| Formula | Symmetry | System | Theory | Remark | Result |
|---|---|---|---|---|---|
| LaLi₃S₃ | R-3 | (11-20)-oriented surface | ML-r2SCAN+rVV10 | - | ionization potential 5.29 eV |
| rhombohedral Al₂O₃(0001)/cubic Nb₃Ge(111) | - | - | ML-r2SCAN+rVV10 | this method failed a lab check | work of separation W_sep 2.51 J/m² |
| MnZn₁₂Cd₃Se₁₆ | I-43m | - | ML-r2SCAN+rVV10 | - | direction-averaged phonon thermal conductivity of the isotopically pure crystal at 300 K from the Boltzmann transport equation with r2SCAN 8.9 W/mK |
| TiIr/CdZnTe₂(001) Schottky junction | - | - | ML-r2SCAN with HSE06 band edges | this method failed a lab check | n-type SBH 0.71 eV |
| Fm-3m Ca(100) on P-3m1 ZrS2(0001) | - | - | ML-r2SCAN+rVV10 with HSE06 band edges | this method failed a lab check | n-type SBH 0.15 eV |
| AgCN₂H₃ (2L) | - | - | ML-r2SCAN+rVV10 | this method failed a lab check | ideal work of separation 0.357 J/m² |
| CaY2Al6 | P6/mmm | - | ML-r²SCAN | - | heat of formation -0.44 eV/atom |
| ZnRh₄Y₃ | P4/mmm | - | ML-r²SCAN | - | elastic shear modulus 45.8 GPa |
| Cr₃Ti₂Y₂N₇ | P4mm | migration of the N interstitial, path: the easiest | ML-r2SCAN on a learned potential's paths | - | migration barrier 1.43 eV |
| Be₂Na₂Si₂O₇ | Pnn2 | - | ML-r²SCAN | - | hole effective mass mp* 6.9 mₑ |
| Co₄TiY | P6₃mc | (10-13)-oriented surface | ML-r²SCAN | - | surface energy γ 2.00 J/m² |
| Y3MnAl3Si2 | P-62m | (10-10) surface | ML-r²SCAN | - | surface energy γ 1.40 J/m² |
| monolayer GeS supported on Ta₂Se | - | - | ML-r2SCAN+rVV10 with HSE06 band edges | this method failed a lab check | n-type SBH 0.81 eV |
| SnSe₂ | C2 | (100)-oriented surface, from the bulk band edges | ML-r2SCAN+rVV10 | - | ionization potential 6.16 eV |
| Ta₂O₅ | C2/c | F interstitial defect (Fᵢ) | an ML model of the study of a defect (r2SCAN, against HSE06's band edges) | further charges may be stable | defect formation energy for a midgap Fermi level, minimized over the allowed atomic chemical potentials 2.10 eV |
| SnSrLi₂S₄ | I-42m | - | ML-r²SCAN | - | incompressibility 39.7 GPa |
| HfSn/O-terminated diamond(111) Schottky junction | - | - | ML-r2SCAN with HSE06 band edges | this method failed a lab check | n-type SBH 3.27 eV |
| NiTbGeH₂ | P6₃/mmc | - | ML-r²SCAN | - | intrinsic resistivity at 300 K 13.8 μΩ·cm |
| Y3InSe6 | P21/m | at 300 K | ML-r²SCAN | - | κ_lat without phonon-isotope scattering 1.11 W/mK |
| Pb₂₄RbSb₆I₂₉ | P1 | - | ML-HSEsol | - | estimated bandgap energy 1.12 eV |
| TiF₄ | I4/mmm | (102)-oriented surface | ML-r2SCAN+rVV10 | - | surface energy γ 0.32 J/m² |
| HfRh/AlGaAs₂(110) Schottky junction | - | - | ML-r2SCAN with HSE06 band edges | this method failed a lab check | n-type SBH 0.79 eV |
| interface of YScO₃ with LaₓY₁₋ₓScO₃ (x = 0.5) on SrTiO₃(001) | - | - | an ML model of a dielectric-dependent hybrid + SOC | this method failed a lab check | ΔEc (La₀.₅Y₀.₅ScO₃ relative to YScO₃) -0.43 eV |
| amorphous Sc30Ni40H20B10 at 2.011 g/cm³ | - | - | ML-r2SCAN+rVV10 | a learned potential made the glass | elastic modulus 101 GPa |
| Cd₄Zn₆Te₅O₂₅ | Pna2₁ | - | ML-r²SCAN | - | incompressibility 133 GPa |
| non-crystalline Al₀.₄₆Si₀.₂₄Y₀.₂Hf₀.₁O₁.₆₇ | - | - | ML-r2SCAN+rVV10 | a learned potential made the glass | energy of formation from the elements -3.34 eV/atom |
| orthorhombic FeP₂(001)/rhombohedral MgTiO₃(01-12) | - | - | ML-r2SCAN+rVV10 with HSE06 band edges | - | ΔEv (FeP₂ relative to MgTiO₃) 3.12 eV |
| non-crystalline Nb₀.₆₇Ti₀.₂₁Ta₀.₁₂O₂.₃₉₅ | - | - | ML-r2SCAN+rVV10 | a learned potential made the glass | energy of formation from the elements -2.96 eV/atom |
| CdSrK₂Sb₂ | Pmc2₁ | - | ML-r2SCAN+rVV10 | - | hole effective mass mp* 0.53 mₑ |
| amorphous Sb11As6Se52Te31 | - | - | ML-r2SCAN+rVV10 | a learned potential made the glass | ρ 5.11 g/cm^3 |
| Sr0.5Pb0.5HfO3/PbTiO3 on Ba0.5Sr0.5TiO3(001) | - | - | an ML model of a dielectric-dependent hybrid + SOC | this method failed a lab check | ΔEv (Sr₀.₅Pb₀.₅HfO₃ relative to PbTiO₃) -0.24 eV |
| Cu₃AgLi₃ | P6₃/m | (10-11)-oriented surface | ML-r²SCAN | - | E_vac − EF 3.14 eV |